crystal & method & remark & formation energy [eV/atom] \\
\hline
amorphous zirconium hafnium silicon oxynitride (Zr$_{0.6}$Hf$_{0.26}$Si$_{0.14}$O$_{1.556}$N$_{0.296}$) & ML-r2SCAN+rVV10 & a learned potential made the glass & -3.24 \\
amorphous Nb49Zr41Ti10 oxide & ML-r2SCAN+rVV10 & a learned potential made the glass & -3.21 \\
amorphous Si49Co22Mg17B12 oxynitride with 7% N & ML-r2SCAN+rVV10 & a learned potential made the glass & -2.59 \\
amorphous Sn$_{0.58}$Mg$_{0.34}$Zn$_{0.08}$O$_{1.58}$ & ML-r2SCAN+rVV10 & a learned potential made the glass & -2.07 \\
amorphous Se$_{0.47}$Te$_{0.46}$Ti$_{0.07}$ & ML-r2SCAN+rVV10 & a learned potential made the glass & -0.06 \\
amorphous Ti$_{0.63}$Al$_{0.37}$O$_{1.81}$ & ML-r2SCAN+rVV10 & a learned potential made the glass & -3.27 \\
amorphous Zr$_{0.51}$Al$_{0.44}$Mg$_{0.05}$O$_{1.73}$ & ML-r2SCAN+rVV10 & a learned potential made the glass & -3.45 \\
amorphous Hf$_{0.75}$Al$_{0.17}$Ti$_{0.08}$O$_{1.92}$ & ML-r2SCAN+rVV10 & a learned potential made the glass & -3.62 \\